Properties predicted by machine learning for known or invented materials (not simulated directly)

CuTaAsO6 in P-31c, no. 163 | ML-r²SCAN | non-SOC r2SCAN band gap: 1.01 eV
Cd3MgPa2O9 in R3m, no. 160 | ML-r²SCAN | non-SOC r2SCAN band gap: 2.93 eV
MgSb2Se4 in Cmcm, no. 63 | ML-r²SCAN | non-SOC r2SCAN band gap: 0.51 eV
HgCdSe2 in Pna21, no. 33 | ML-r²SCAN | non-SOC r2SCAN band gap: 0.27 eV
Ga5As3Se3 in Pmm2, no. 25 | ML-r²SCAN | non-SOC r2SCAN band gap: 0.87 eV
Na2Sr4CaB2Mo2O15 in P21, no. 4 | ML-r²SCAN | non-SOC r2SCAN band gap: 3.11 eV
K2Ca3BeB6O14 in Pmn21 | ML-r²SCAN | non-SOC r2SCAN band gap: 5.33 eV
NaAgY2S4 in P2/m, no. 10 | ML-r²SCAN | non-SOC r2SCAN band gap: 2.06 eV
Fr2TlIrF6 in Fm-3m | ML-r²SCAN | non-SOC r2SCAN band gap: 2.61 eV
LaLiSnTe3 in Cmcm, no. 63 | ML-r²SCAN | non-SOC r2SCAN band gap: 1.22 eV
C4H3O2N2Cl in P21, no. 4 | ML-r²SCAN | non-SOC r2SCAN band gap: 3.32 eV
SnBr4 in P21/c, no. 14 | ML-r²SCAN | non-SOC r2SCAN band gap: 2.90 eV